monoclinic Y$_{2}$P$_{5}$ (P2$_{1}$/c, monoclinic) by ML-DFT-r2SCAN => elastic constant (C33) 142 GPa
monoclinic GaYSr$_{2}$O$_{5}$ (P2$_{1}$/c, monoclinic) by ML-DFT-r2SCAN => elastic constant (C33) 166 GPa
PrRhIn4 (Pmma) by ML-DFT-r2SCAN => elastic constant (C33) 123 GPa
monoclinic CuY$_{6}$S$_{2}$ (C2/m, monoclinic) by ML-r2SCAN+rVV10 => elastic constant (C33) 101 GPa
orthorhombic GaMnCaBaO$_{5}$ (Fmm2, orthorhombic) by ML-r2SCAN+U and HSE06 => elastic constant (C33) 219 GPa
orthorhombic PtMnTi$_{3}$ (Cmcm, orthorhombic) by ML-DFT-r2SCAN => elastic constant (C33) 254 GPa
tetragonal Ru$_{4}$MnZr$_{3}$ (P4/mmm, tetragonal) by ML-DFT-r2SCAN => elastic constant (C33) 323 GPa
tetragonal Hf$_{3}$Si (P4$_{2}$/n, tetragonal) by ML-r2SCAN+rVV10 => elastic constant (C33) 224 GPa
orthorhombic InMoTi$_{2}$ (Cmcm, orthorhombic) by ML-DFT-r2SCAN => elastic constant (C33) 227 GPa
triclinic CrY$_{6}$Si$_{2}$S$_{14}$ (P1, triclinic) by ML-DFT-r2SCAN => elastic constant (C33) 105 GPa
rhombohedral NbGaPb$_{2}$O$_{6}$ (R3, rhombohedral) by ML-r2SCAN+U => elastic constant (C33) 140 GPa
monoclinic Au$_{2}$O$_{6}$W (Pc, monoclinic) by ML-DFT-r2SCAN => elastic constant (C33) 110 GPa
ZrCo2Ga3 (Cmcm) by ML-DFT-r2SCAN => elastic constant (C33) 252 GPa
hexagonal Pd$_{2}$SbTe (P$\bar{6}$m2, hexagonal) by ML-DFT-r2SCAN => elastic constant (C33) 155 GPa
hexagonal Ta$_{3}$Sc$_{7}$ZrB$_{17}$ (P$\bar{6}$2m, hexagonal) by ML-DFT-r2SCAN => elastic constant (C33) 409 GPa
rhombohedral PdSc$_{2}$Sb$_{2}$ (R3m, rhombohedral) by ML-r2SCAN+rVV10 => elastic constant (C33) 135 GPa